Learned estimates of DFT results for possibly hypothetical materials:

## CuMn$_{2}$AsTe$_{4}$ (No. 121)
ML-r2SCAN+rVV10 results
E$_{f}$: -0.2 eV per atom

## Au$_{2}$HfAl intermetallic (No. 36), (010) face
ML-r²SCAN results
workfunction: 4.6 eV

## tin sulfide (Sn$_{5}$S$_{8}$) (No. 216)
ML-r2SCAN+rVV10 results
shear modulus: 13 GPa

## InTe(110) [Fm$\bar{3}$m]/ZnSnSb$_{2}$(110) [I$\bar{4}$2d] interface, fit 3
ML-r2SCAN+rVV10 results
remark: this method failed a lab check
work of interfacial separation: 0.8 J/m^2

## Rh (Fm-3m), dilute Te solute
ML-r²SCAN results
E$_{sol}$ relative to the pure solute element: 0.4 eV

## Ti$_{4}$BCO$_{2}$ (No. 141)
ML-r²SCAN results
predicted bandgap energy: 0.0 eV

## YCo$_{4}$In$_{6}$ intermetallic (No. 121)
ML-r²SCAN results
shear modulus: 44 GPa

## NaLuS2 (R-3m)
ML-r²SCAN results
E$_{f}$: -2.1 eV per atom

## mercury tin selenide (HgSn$_{13}$Se$_{26}$) (No. 148)
ML-r2SCAN+rVV10 results
bulk modulus B$_{0}$: 30 GPa

## Sr18NiTi8O36 (Fmmm)
ML-r2SCANh results
electronic dielectric constant: 4.5

## Nb$_{3}$Au$_{2}$/F-terminated diamond(111) Schottky junction
ML-r²SCAN results
interfacial energy: -3.8 J/m^2

## Rh(001)/CeO$_{2}$(111) interface
ML-r2SCAN+rVV10 with HSE06 band edges results
n-SBH: 0.9 eV